Approximate values: calculated results with some random noise added.

For a system consisting of an Ir(001)/wolframite-type MgWO4(010) stack (remark: this method failed a lab check: a work of adhesion's change between two substrates), the approximate r2SCAN+rVV10 work of separation is about 0.52 J/m².
When Sb for Si in plane 1 (site 1, with 3 Ge and 1 Si as neighbours) at a contact of amorphous Ti0.50(Si,Ge)0.50 on Si0.5Ge0.5, sample 15 is treated with approximate HSE06+SOC, the shift of the electron barrier is about -0.4 eV.
In approximate r²SCAN, the binding energy (positive if they attract) (Si_B(0) + v_N(-1) → Si_B–v_N(-1)) associated with the V_N–Si_B center in BN (boron nitride) (F-43m) (remark: v_N can rearrange into a lower defect) is about 6.55 eV.
Note that the approximate r2SCAN+rVV10 with HSE06 band edges conduction offset (film less substrate) for Pnma Ca2GeO4(010) on P4/nmm SrTiN2(001) is -0.08 eV.
For reference, the approximate r²SCAN lowest energy found relative to the nearest pair (charge +3, 5.45 Å apart) for the Te_Si–Sb_Si center in Si (silicon) is -0.51 eV.
The approximate HSE metastable transition level below conduction band (+4/+3) for the V_O–C_O center in polar orthorhombic hafnium dioxide (Pca21) (remark: C_O–v_O(+4) may not be converged) is 4.06 eV.
As for As on Si's site next to vanadium (V, which isn't a vacancy) on Si's site in 4H-SiC (P63mc), the binding energy (positive if they attract) (between neutral defects) with approximate HSE comes out at about 0.97 eV.
Our approximate HSE estimate of the metastable transition level above valence band (+2/+1) for the H_i–As_Si center in zinc-blende Si0.5Ge0.5 (an ordered alloy) (remark: As_Si–H_i can rearrange into a lower defect) is 0.8 eV.
For the electron barrier from the first layer into the second of the SiGe (Ge content 59.375%)–SiGe (Ge content 93.75%) heterointerface (substrate: Ge(001)), approximate HSE06+SOC yields 0.49 eV.
